Surrogate-model predictions

Task: estimate the ML-r2SCAN+rVV10 result for Pm-3m RbAu(110) on Pnma LaInO3(001).
Answer: work of interfacial separation 1 J/m²

Task: estimate the ML-r2SCAN+rVV10 result for Cd(10-10) covered by Mo(100).
Answer: work of interfacial separation 2.92 J/m²

Task: estimate the ML-r2SCAN+rVV10 result for Pm-3m Ti3AlN(110) on Pm-3m ScPt3(100).
Answer: work of interfacial separation 5.07 J/m²

Task: estimate the ML-r2SCAN+rVV10 result for Ba2ZnN2(110) covered by In2Si2O7(010).
Answer: work of interfacial separation 1.98 J/m²

Q: What does ML-r2SCAN+rVV10 give for InBi(102) covered by Nb5Si3(101)?
A: The work of interfacial separation is 2.23 J/m².

Q: What does ML-r2SCAN+rVV10 give for Ta2AlC(0001) covered by NiSb(10-10)?
A: The work of interfacial separation is 3.14 J/m².

Task: estimate the ML-r2SCAN+rVV10 result for Na2O(111) covered by SmRh(110) (remark: this method failed a lab check: work of separation).
Answer: work of interfacial separation 1.07 J/m²

Task: estimate the ML-r2SCAN+rVV10 result for ThTe(110) covered by Mo2B(001).
Answer: work of interfacial separation 2.93 J/m²

Task: estimate the ML-r2SCAN+rVV10 result for NbRu(101) covered by Co2MnGa(111).
Answer: work of interfacial separation 4.71 J/m²

Q: What does ML-r2SCAN+rVV10 give for P63/mmc Mg(10-10) on Pm-3m CuAu3(110)?
A: The work of interfacial separation is 2.78 J/m².

Q: What does ML-r2SCAN+rVV10 give for Fe3Al2Si4(001) covered by Pt6Si5(001)?
A: The work of interfacial separation is 4.21 J/m².

Q: What does ML-r2SCAN+rVV10 give for Cu2O(111) with a Tl(0001) overlayer (remark: this method failed a lab check: a work of adhesion's change between two substrates)?
A: The work of separation (WoS) is 1.22 J/m².